Estimates for ideal, clean interfaces

We ran surrogate r²SCAN+rVV10 on P63/mmc Ti(0001) on Pm-3n V3Ge(111) and found that its work of separation is 4.38 J/m².

We ran surrogate r²SCAN+rVV10 on a benitoite-type BaTiSi₃O₉(0001)/orthorhombic Ag₂GeS₃(010) junction and found that its work of separation is 1.02 J/m².

We ran surrogate r²SCAN+rVV10 on a hexagonal Mg(101̄1)/hexagonal MgB₂(0001) junction and found that its work of separation is 3.56 J/m².

When a hexagonal Hf₃Al₃C₅(0001)/cubic Ca(110) junction is calculated with surrogate r²SCAN+rVV10, the work of separation is 1.71 J/m².

We ran surrogate r²SCAN+rVV10 on a tetragonal FePt(101)/monoclinic MoO₂(010) junction and found that its work of separation is 1.47 J/m².

We ran surrogate r²SCAN+rVV10 on I4/mcm Mo5Si3(101) on P6/mmm SrPd5(0001) and found that its work of separation is 4.05 J/m².

When a TiSi₂(021) [Cmcm]/hexagonal Hf(101̄1) junction is calculated with surrogate r²SCAN+rVV10, the work of separation is 4.2 J/m².

We ran surrogate r²SCAN+rVV10 on P63/mmc Ta2AlC(0001) on P21/m Pt6Si5(001) and found that its work of separation is 4.78 J/m².

When P63/mmc Ru(0001) on Pm-3m RuAl(100) is calculated with surrogate r²SCAN+rVV10, the work of separation is 5.24 J/m².

When an orthorhombic LaRhO₃(001)/rhombohedral RbLaO₂(101̄4) junction is calculated with surrogate r²SCAN+rVV10, the work of separation is 0.97 J/m².

We ran surrogate r²SCAN+rVV10 on a cubic TiIr₃(100)/rhombohedral CaCN₂(011̄2) junction (remark: this method failed a lab check: work of separation) and found that its work of separation is 1.37 J/m².

We ran surrogate r²SCAN+rVV10 on a cubic HfRu(110)/trigonal CaMg₂Sb₂(0001) junction (remark: this method failed a lab check: work of separation) and found that its work of separation is 1.68 J/m².

When a hexagonal MoC(101̄0)/rhombohedral CuInO₂(011̄2) junction is calculated with surrogate r²SCAN+rVV10 (remark: this method failed a lab check: work of separation), the work of separation is 1.89 J/m².

When a cubic Ir(100)/A15 Cr₃Si(110) junction is calculated with surrogate r²SCAN+rVV10, the work of separation is 6.26 J/m².

When a cubic PbS(111)/trigonal HfS₂(0001) junction is calculated with surrogate r²SCAN+rVV10, the work of separation is 0.24 J/m².

We ran surrogate r²SCAN+rVV10 on P21/m Bi2In4S9(100) on P-4m2 AlInP2(112) [zincblende (110)] and found that its work of separation is 0.62 J/m².

We ran surrogate r²SCAN+rVV10 on an orthorhombic Na₂S₅(110)/tetragonal SnO₂(100) junction and found that its work of separation is 0.56 J/m².

We ran surrogate r²SCAN+rVV10 on a tetragonal Ti₅Se₄(110)/L12 NbRh₃(100) junction and found that its work of separation is 2.44 J/m².

When a cubic Laves phase YRh₂(111)/hexagonal BeO(0001)A junction is calculated with surrogate r²SCAN+rVV10 (remark: this method failed a lab check: work of separation), the work of separation is 2.76 J/m².

We ran surrogate r²SCAN+rVV10 on a hexagonal Re(0001)/D8m W₅Si₃(110) junction and found that its work of separation is 5.48 J/m².

We ran surrogate r²SCAN+rVV10 on a cubic Laves phase HfMo₂(110)/hexagonal MoP(101̄1) junction and found that its work of separation is 4.66 J/m².

When a face-centered cubic Ni(111)/trigonal La₂O₂S(011̄1) junction is calculated with surrogate r²SCAN+rVV10 (remark: this method failed a lab check: work of separation), the work of separation is 1.32 J/m².

We ran surrogate r²SCAN+rVV10 on an orthorhombic LaRh(111)/orthorhombic PtGe₂(010) junction and found that its work of separation is 2.54 J/m².

When a tetragonal CoSn₂(110)/face-centered cubic Pb(100) junction is calculated with surrogate r²SCAN+rVV10, the work of separation is 1.24 J/m².

When a tetragonal FePd(001)/cotunnite-type BaH₂(100) junction is calculated with surrogate r²SCAN+rVV10 (remark: this method failed a lab check: work of separation), the work of separation is 2.05 J/m².

We ran surrogate r²SCAN+rVV10 on Amm2 La4O4Se3(100) on P42/mnm TiO2(100) and found that its work of separation is 0.38 J/m².

We ran surrogate r²SCAN+rVV10 on a hexagonal Be(0001)/rhombohedral CaCN₂(011̄2) junction (remark: this method failed a lab check: work of separation) and found that its work of separation is 0.72 J/m².

When an orthorhombic perovskite SrRuO₃(100)/tetragonal CoPt(001) junction is calculated with surrogate r²SCAN+rVV10, the work of separation is 2.42 J/m².

We ran surrogate r²SCAN+rVV10 on a body-centered cubic V(110)/CsCl-type TbMg(110) junction and found that its work of separation is 2.83 J/m².

When a cubic NbN(100)/trigonal Co₂AlSi₂(112̄0) junction is calculated with surrogate r²SCAN+rVV10, the work of separation is 2.24 J/m².

We ran surrogate r²SCAN+rVV10 on a hexagonal InN(101̄0)/cubic BaO(100) junction and found that its work of separation is 0.96 J/m².

We ran surrogate r²SCAN+rVV10 on P4/mbm Nb3Si2(111) on Fm-3m Co(100) and found that its work of separation is 4.21 J/m².